Learned estimates of DFT results for known or invented materials (not calculations):

The (210) face of V<sub>3</sub>P in P4<sub>2</sub>/n, no. 86 was studied in ML-r2SCAN, where its workfunction equals 3.98 eV. Within ML-r2SCAN, the (01-11) face of AcCu<sub>3</sub> in P-3, no. 147 is found to have a workfunction of 3.01 eV. Si(111) with a PtSn overlayer, with B segregated at the interface was studied in ML-r2SCAN, where its interfacial energy equals 0.61 J m⁻². Within ML-r2SCAN, Au at infinite dilution in bcc elemental gallium in Im-3m, no. 229 is found to have a ΔH<sub>sol</sub> (elemental solute reference) of -0.08 eV. PbCl4 in I41/amd was studied in ML-r2SCAN+rVV10 (remark: without LO-TO splitting), where its maximum zone-center phonon frequency (no LO-TO splitting) equals 317 cm^-1. Within ML-r2SCAN, the (111) face of Hf<sub>9</sub>Ti<sub>3</sub>SiO<sub>6</sub> in Pm, no. 6 is found to have a γ<sub>surf</sub> of 1.87 J m⁻². Within ML-HSE06 + spin-orbit coupling, the Si<sub>1−x</sub>Ge<sub>x</sub> (x = 0.875)/Al<sub>0.5625</sub>Ga<sub>0.4375</sub>As<sub>0.6875</sub>P<sub>0.3125</sub> heterojunction on Ge(001) (remark: this method failed a lab check) is found to have a VBM of Si<sub>0.125</sub>Ge<sub>0.875</sub> relative to Al<sub>0.5625</sub>Ga<sub>0.4375</sub>As<sub>0.6875</sub>P<sub>0.3125</sub> of 0.92 eV. ML WSSe (Se side down) contacted by Cu(110) was studied in ML-r2SCAN+rVV10, where its work of separation without relaxation equals 0.87 J m⁻². Within ML-r2SCAN+rVV10 with HSE06 band edges, a Ga<sub>2</sub>O<sub>3</sub>(0001) (R-3c)/MgTa<sub>2</sub>O<sub>6</sub>(100) (P4<sub>2</sub>/mnm) stack is found to have a VBM of Ga<sub>2</sub>O<sub>3</sub> relative to MgTa<sub>2</sub>O<sub>6</sub> of 0.94 eV. Hf2Pd on InGaP2(001) was studied in ML-r2SCAN with HSE06 band edges (remark: this method failed a lab check), where its Schottky barrier to the conduction band equals 0.70 eV. Within ML-r2SCAN, the Ni host with Si solute at T = 450 K is found to have a segregation free energy at grain boundaries (ΔF<sub>seg</sub>) of -0.42 eV. Li<sub>4</sub>Ba<sub>3</sub>Pb<sub>2</sub>N<sub>6</sub> in C2/m, no. 12 was studied in ML-HSE06, where its estimated band-gap energy equals 1.52 eV. Within ML-r2SCAN, the (01-15) face of Sc<sub>3</sub>Ir<sub>2</sub> in R-3m, no. 166 is found to have a γ<sub>surf</sub> of 1.39 J m⁻². Within ML-r2SCAN, (Po,Na)O<sub>x</sub>-inserted amorphous SiO<sub>2</sub>/HfO<sub>2</sub> (inserted cations: 75% Po, 25% Na) (remark: a learned potential made the glass; this method failed a lab check; the HfO2 is largely crystalline) is found to have a threshold voltage shift of -1.040 V. amorphous germanium-tellurium-selenium (6 at.% Ge, 30 at.% Te and 64 at.% Se) was studied in ML-r2SCAN with HSE06's shift (remark: a learned potential made the glass; this method failed a lab check), where its estimated E<sub>Tauc</sub> equals 0.95 eV. amorphous Bi89La11 oxide was studied in ML-r2SCAN (remark: a learned potential made the glass), where its ε<sub>s</sub> equals 24.3.